A fitted model's guesses for known or invented materials (not first-principles results):

According to ML-r²SCAN, trigonal InZrS2 (space group P-3m1) has a predicted VBM–CBM gap of 0.00 eV.
According to ML-r²SCAN, orthorhombic TiTa2Rh3 (space group Cmmm) has a predicted VBM–CBM gap of 0.00 eV.
At the ML-r²SCAN level, tetragonal NbAlMn6 (space group P4/mmm) shows a predicted VBM–CBM gap of 0.00 eV.
According to ML-r²SCAN, orthorhombic SrZnOSe (space group Pnma) has a predicted VBM–CBM gap of 2.66 eV.
At the ML-r²SCAN level, tetragonal Be3CuScLuO7 (space group P4/nmm) shows a predicted VBM–CBM gap of 0.56 eV.
At the ML-r²SCAN level, tetragonal NbRh4In3 (space group I4/mmm) shows a predicted VBM–CBM gap of 0.00 eV.
At the ML-r2SCAN+rVV10 level, monoclinic PrSm2Hf3Ta3O18 (space group P21) (remark: 4f levels left out) shows a predicted VBM–CBM gap of 4.41 eV.
At the ML-r²SCAN level, cubic Ba4PdIn (space group Im-3m) shows a predicted VBM–CBM gap of 0.00 eV.